{"compound": "amorphous Al₀.₅Sc₀.₅O₁.₂₉N₀.₁₄/Ge interface", "method": "ML-r2SCAN with hybrid band edges", "remark": "a learned potential made the glass; this method failed a lab check", "conduction-edge offset (insulator relative to the semiconductor) [eV]": 2.64}
{"compound": "Ge₃₉S₃₁Te₃₀ glass", "method": "ML-r2SCAN with HSE06's shift", "remark": "a learned potential made the glass; this method failed a lab check", "estimated Tauc band gap [eV]": 0.76}
{"compound": "Be₃Si₄CN₆", "space_group": "#146", "system": "(21̄1̄6) surface", "method": "ML-r²SCAN", "surface energy per unit area [J/m²]": 2.96}
{"compound": "β-Al₁.₂₅In₀.₅Ga₀.₂₅O₃/β-(In₀.₁₂₅Ga₀.₈₇₅)₂O₃ heterojunction on β-Al₀.₇₅Ga₁.₂₅O₃(001)", "method": "an ML model of a dielectric-dependent hybrid + SOC", "remark": "this method failed a lab check", "barrier height for holes going from the first layer to the second layer [eV]": -0.10}
{"compound": "CdBa₂O₃", "space_group": "#132", "method": "ML-r2SCAN+rVV10", "shear elastic modulus [GPa]": 32.6}
{"compound": "cubic YZn(110)/rhombohedral Al₂O₃(0001) contact", "method": "ML-r2SCAN+rVV10 with HSE06 band edges", "remark": "this method failed a lab check", "n-SBH [eV]": 3.08}
{"compound": "RbNaSO₄", "space_group": "#5", "method": "ML-r²SCAN", "estimated E_gap [eV]": 5.65}
{"compound": "Cu₅Ge₂S₇", "space_group": "#15", "method": "ML-HSE", "estimated E_gap [eV]": 0.00}
{"compound": "Ru(112̄0)/monolayer SnS", "method": "ML-r2SCAN+rVV10 with HSE06 band edges", "remark": "this method failed a lab check", "n-SBH [eV]": 0.65}
{"compound": "TlMo₃Ra₃", "space_group": "#176", "system": "(123̄0) surface", "method": "ML-r2SCAN+rVV10", "surface energy per unit area [J/m²]": 0.50}
{"compound": "amorphous La70Al19Se11 oxide", "method": "an ML model of a learned potential", "mass density (ρ) [g/cm3]": 5.45}
{"compound": "Ca₃Zr₂O₇", "space_group": "#42", "system": "(100) surface", "method": "ML-r²SCAN", "surface energy per unit area [J/m²]": 1.04}
{"compound": "SrNi₃Cu₉", "space_group": "#12", "method": "ML-r²SCAN", "E_f [eV per atom]": 0.01}
{"compound": "Ba4ZrMn3O12", "space_group": "R-3m", "method": "ML-HSE", "estimated E_gap [eV]": 3.91}
{"compound": "LaS/O-terminated diamond(001) contact", "method": "ML-r²SCAN", "interfacial energy per unit area (γ_int) [J/m²]": -4.23}
{"compound": "PbZrO₃/PbTi₀.₂₅Ge₀.₇₅O₃ heterojunction on NdGaO₃(001)", "method": "an ML model of a dielectric-dependent hybrid + SOC", "remark": "this method failed a lab check", "barrier height for electrons going from the first layer to the second layer [eV]": -0.60}